A fitted model's guesses for possibly hypothetical materials

We ran ML-HSE06 on C$_4$H$_4$N$_4$O$_2$Zn [#14] and found that its predicted E$_{gap}$ is 6.15 eV. We ran ML-HSE06 on Cd24ZnCa7O32 [Cm] and found that its predicted E$_{gap}$ is 1.69 eV. When Cs$_2$K$_4$Cd$_3$P$_{12}$O$_{36}$ [#62] is calculated with ML-HSE06, the predicted E$_{gap}$ is 6.26 eV. We ran ML-HSE06 on Pr2(CN2)3 [C2/m] (remark: 4f levels left out) and found that its predicted E$_{gap}$ is 3.49 eV. We ran ML-HSE06 on Tl6CuNiF14 [P-3m1] and found that its predicted E$_{gap}$ is 0.57 eV. We ran ML-DD-r²SCANH with spin-orbit coupling on Cu$_2$CdSnS$_4$ [#121] and found that its predicted E$_{gap}$ is 0.98 eV. We ran ML-G0W0 with spin-orbit coupling on HfSnS$_3$ [#36] and found that its predicted E$_{gap}$ is 1.75 eV. We ran ML-HSE06 on K$_{12}$V$_7$Cu$_3$O$_{25}$ [#2] and found that its predicted E$_{gap}$ is 3.31 eV. When Cs$_3$Er$_2$Br$_3$Cl$_6$ [#164] is calculated with ML-HSE06 (remark: 4f levels left out), the predicted E$_{gap}$ is 5.78 eV. When CuSnS [P213] is calculated with ML-HSE06 with spin-orbit coupling, the predicted E$_{gap}$ is 0.00 eV. When CaMoSeO$_6$ [#113] is calculated with ML-DD-r²SCANH with spin-orbit coupling, the predicted E$_{gap}$ is 5.88 eV. We ran ML-HSE06 on SrCaLaBiO$_6$ [#134] and found that its predicted E$_{gap}$ is 3.78 eV. We ran ML-G0W0 with spin-orbit coupling on ordered Ge$_{0.25}$Si$_{0.75}$C [#26] and found that its predicted E$_{gap}$ is 3.40 eV. We ran ML-DD-r²SCANH with spin-orbit coupling on CdGa$_2$Te$_4$ [#82] and found that its predicted E$_{gap}$ is 1.89 eV. When MgB$_2$O$_4$ [#166] is calculated with ML-HSE06, the predicted E$_{gap}$ is 6.88 eV. We ran ML-HSE06 on Sr$_3$Zr$_5$AgSb$_2$O$_{12}$ [#1] and found that its predicted E$_{gap}$ is 0.11 eV.